Rough figures, taken from calculations and perturbed at random

Compound; Space group; Case; Functional; Result
wurtzite GaN; -; S at a N site beside Mn substituting for Ga; approximate HSE06; +1/0 level below the conduction band minimum 2.2 eV
4H-SiC; P63mc; interstitial O as a nearest neighbour of the N_C substitutional defect; approximate HSE06; binding energy at E_F = the valence band's top 0.02 eV